Surrogate-model predictions

With ML-predicted hybrid DFT (HSE06), we obtain for Cr$_{\mathrm{i}}$ migration in SnO (P4/nmm) (tetragonal, q=+2) a migration barrier of 0.79 eV.
With ML-estimated DFT (r2SCAN), we obtain for Li migration by the vacancy mechanism in Rh (Fm-3m) (fcc, on Rh's site, paired with a vacancy of Rh) a migration barrier of 1.52 eV.
Calculations on Lu migration by the vacancy mechanism in ZrO2 (P21/c) (monoclinic, on Zr's site, paired with a vacancy of Zr, charge -5) with ML-DFT (r2SCAN) yield a migration barrier of 2.58 eV.
Calculations on O migration by the vacancy mechanism in Cu (Fm-3m) (fcc, on Cu's site, paired with a vacancy of Cu) with ML-DFT (r2SCAN) yield a migration barrier of 0.7 eV.
With ML-predicted hybrid DFT (HSE06), we obtain for N$_{\mathrm{i}}$ migration in SiO$_2$ (P3$_2$21) (α-quartz, q=+1) a migration barrier of 1.68 eV.
Calculations on Ge migration by the interstitial mechanism in CaF2 (Fm-3m) (fluorite-type, charge 0) with ML-hybrid DFT (HSE06) yield a migration barrier of 0.75 eV.
Calculations on Hf migration by the interstitial mechanism in BeO (P63mc) (wurtzite, charge +4) with surrogate hybrid DFT (HSE06) yield a migration barrier of 2.59 eV.
With estimated DFT (r2SCAN), we obtain for the chromium–vacancy pair moving on the tantalum sublattice in TaC (Fm$\bar{3}$m) (rock-salt) a migration barrier of 4.71 eV.
Calculations on H$_{\mathrm{i}}$ migration in In$_2$O$_3$ (Ia$\bar{3}$) (bixbyite, q=-1) with ML-predicted hybrid DFT (HSE06) yield a migration barrier of 1.42 eV.
With ML-DFT (r2SCAN), we obtain for Sn$_{\mathrm{i}}$ migration in LaAlO$_3$ (R$\bar{3}$c) (rhombohedral, q=+4) a migration barrier of 2.31 eV.
With ML-predicted hybrid DFT (HSE06), we obtain for the zirconium–vacancy pair moving on the silicon sublattice in SiC (P6$_3$mc) (4H, q=+2) a migration barrier of 5.8 eV.
With surrogate DFT (r2SCAN), we obtain for Ta migration by the vacancy mechanism in Al2O3 (R-3c) (corundum, on Al's site, paired with a vacancy of Al, charge -1) a migration barrier of 2.84 eV.
With ML-estimated DFT (r2SCAN), we obtain for W$_{\mathrm{i}}$ migration in HfO$_2$ (P2$_1$/c) (monoclinic, q=+4) a migration barrier of 2.58 eV.
With surrogate DFT (r2SCAN), we obtain for S$_{\mathrm{i}}$ migration in Cu$_2$O (Pn$\bar{3}$m) (cuprite, q=+2) a migration barrier of 0.64 eV.
Calculations on I migration by the vacancy mechanism in ZnTe (F-43m) (zinc-blende, on Te's site, paired with a vacancy of Te, charge +2) with ML-predicted DFT (r2SCAN) yield a migration barrier of 1.77 eV.
Calculations on the phosphorus–vacancy pair moving on the arsenic sublattice in AlAs (F$\bar{4}$3m) (zinc-blende, q=-1) with ML-predicted DFT (r2SCAN) yield a migration barrier of 2.51 eV.
With ML-DFT (r2SCAN), we obtain for Mo$_{\mathrm{i}}$ migration in InP (F$\bar{4}$3m) (zinc-blende, q=0) a migration barrier of 1 eV.
With ML-estimated DFT (r2SCAN), we obtain for Pd$_{\mathrm{i}}$ migration in BN (F$\bar{4}$3m) (zinc-blende, q=+2) a migration barrier of 2.01 eV.
With ML-estimated DFT (r2SCAN), we obtain for the lanthanum–vacancy pair moving on the nitrogen sublattice in TiN (Fm$\bar{3}$m) (rock-salt) a migration barrier of 3.89 eV.
Calculations on Ta$_{\mathrm{i}}$ migration in SnO$_2$ (P4$_2$/mnm) (rutile, q=+4) with ML-estimated DFT (r2SCAN) yield a migration barrier of 1.33 eV.
Calculations on Ru$_{\mathrm{i}}$ migration in YOF (R$\bar{3}$m) (rhombohedral, q=+4) with surrogate hybrid DFT (HSE06) yield a migration barrier of 2.55 eV.
With ML-estimated DFT (r2SCAN), we obtain for C$_{\mathrm{i}}$ migration in ZrSiO$_4$ (I4$_1$/amd) (zircon-type, q=+4) a migration barrier of 1.62 eV.
With ML-predicted hybrid DFT (HSE06), we obtain for I migration by the vacancy mechanism in InGaAs2 (P-4m2) (ordered zinc-blende, on As's site, paired with a vacancy of As, charge +3) a migration barrier of 2.44 eV.
Calculations on As migration by the vacancy mechanism in TiO2 (I41/amd) (anatase, on O's site, paired with a vacancy of O, charge +1) with estimated hybrid DFT (HSE06) yield a migration barrier of 2.23 eV.